Estimates for ideal, clean interfaces

- film of LaSb5O12 (10-14) (R-3m) on GaF3 (01-12) (R-3c): surrogate r²SCAN+rVV10 interface separation energy 0.71 J m-2
- P4132 Ta3Al2C(110) on Pm-3n W(110): surrogate r²SCAN+rVV10 interface separation energy 5.58 J m-2
- P-4m2 InGaP2(100) [zincblende (110)] on R-3m KBiS2(10-14): surrogate r²SCAN+rVV10 interface separation energy 0.65 J m-2
- film of Pt2Te3 (0001) (R-3m) on ZnAl2S4 (110) (Fd-3m): surrogate r²SCAN+rVV10 (remark: this method failed a lab check: work of separation) interface separation energy 0.25 J m-2
- film of TiGe2 (001) (Fddd) on PtSe2 (0001) (P-3m1): surrogate r²SCAN+rVV10 interface separation energy 0.83 J m-2
- film of VIr3 (100) (Pm-3m) on CoGe2 (201) (Cmce): surrogate r²SCAN+rVV10 interface separation energy 4.64 J m-2
- film of YZn (110) (Pm-3m) on Pd (110) (Fm-3m): surrogate r²SCAN+rVV10 interface separation energy 4.33 J m-2
- I4/mcm Hf2Si(001) on Pm-3m Mg3NF3(100): surrogate r²SCAN+rVV10 (remark: this method failed a lab check: work of separation) interface separation energy 1.87 J m-2